SrN2O6(111) [Pa-3]/PrOBr(001) [P4/nmm] interface; ML-r²SCAN+rVV10 with HSE06 band edges (remark: 4f levels left out); valence band offset (film relative to the substrate): -2.17 eV
film of Sn(100) on AlPO4(10−12) (berlinite structure); ML-r²SCAN+rVV10 (remark: this method failed a lab check); work of separation W_sep: 0.28 J m-2